At the ML-r2SCAN+rVV10 level, I-42m Cu2ZnGeSe4(001) on P21/c TaON(111) (remark: this method failed a lab check) shows a work of separation of 0.63 J/m².
At the ML-DFT-HSE06 level, the O self-interstitial (O$_{i}$) in Ca$_{3}$Ti$_{2}$O$_{7}$ (I4/mmm) (remark: further charges may be stable) shows a transition level above valence band (+1/0) of 0.80 eV.
At the ML-DFT-r2SCAN level, Tb$_{2}$Se$_{3}$ (terbium(III) selenide) (Pnma) (remark: without LO-TO splitting) shows a highest zone-center phonon of 220 cm⁻¹.
At the ML-r2SCAN+rVV10 with HSE06 band edges level, Pm-3m RbCaF3(100) on P3221 SiO2(10-11), fit 2 shows a valence offset (film less substrate) of 0.01 eV.
According to ML-r2SCAN with HSE06 band edges, a Pb-site vacancy (V$_{Pb}$) in LiZrIrPb (F-43m) (remark: further charges may be stable) has a transition level above valence band (0/-1) of 0.15 eV.
According to ML-r2SCAN+rVV10, Re (0001) on an orthorhombic perovskite-type NaTaO$_{3}$ (120) substrate (remark: this method failed a lab check) has a work of separation of 1.21 J/m².
According to ML-DFT-r2SCAN, Ag as a dilute alloying solute in fcc copper has a heat of solution from its element of 0.61 eV.
According to ML-DFT-r2SCAN, Cu2GaGe (Pmmn) has a plasma energy in r2SCAN of 7.20 eV.
According to ML-r2SCAN+rVV10, amorphous 70.9Al$_{2}$O$_{3}$–18.8SiO$_{2}$–10.3HfO$_{2}$ (mol%) (remark: a learned potential made the glass) has a Young's modulus of 150 GPa.
At the ML-DFT-r2SCAN level, TiPbO$_{4}$ (Cmmm) shows a mean lattice thermal conductivity with one isotope of each element at 300 K by the Boltzmann equation in r2SCAN of 9.6 W/(m K).
At the ML-r2SCAN+rVV10 with HSE06 band edges level, P-3m1 Sb2Te(0001) on P42/nmc HfO2(100) (remark: this method failed a lab check) shows an electron barrier of 3.47 eV.
At the ML-HSE06 with spin–orbit coupling level, In$_{0.8125}$Al$_{0.125}$Ga$_{0.0625}$As/AlSb$_{0.875}$As$_{0.125}$ on InP(001) (remark: this method failed a lab check) shows a hole barrier from the first layer into the second of -0.35 eV.
At the ML-r2SCAN+rVV10 level, CsTl3Pb2O4 (P-3m1) shows a formation energy of -1.03 eV per atom.
According to ML-DFT-r2SCAN, HfVO$_{4}$F (C2/m) has an electronic permittivity of 3.93.
At the ML-r2SCAN+rVV10 with HSE06 band edges level, a W (100) (Im-3m)/BaMoO$_{4}$ (001) (I4$_{1}$/a) stack (remark: this method failed a lab check) shows an electron barrier of 0.81 eV.
At the ML-DFT-r2SCAN level, Mn$_{2}$Sb (dimanganese antimonide) (Pnnm) shows a mean linear thermal expansion at 300 K of 18.8 ppm/K.